Surrogate-model predictions

estimated r2SCAN+rVV10 predicts that the LaMg (110)/Pd3Sn (111) interface has a work per unit area to separate the interface into two free surfaces of 2.68 J m-2.
estimated r2SCAN+rVV10 gives Pnnm FeAs2(001) on Pm-3m BaSnO3(110) a work per unit area to separate the interface into two free surfaces of 1.56 J m-2.